Calculated results with some random noise added

crystal	case	theory	remark	complex binding energy for total charge 0 [eV]
Hf0.5Zr0.5O2 in hafnia's polar orthorhombic form, with Hf and Zr in alternate (001) planes	Ta_Hf substitution paired with a missing zirconium atom	approximate HSE06	the host may rearrange around Ta_Hf–v_Zr(0); Ta_Hf–v_Zr can rearrange into a lower defect; the host may rearrange around v_Zr(-1); v_Zr can rearrange into a lower defect	0.19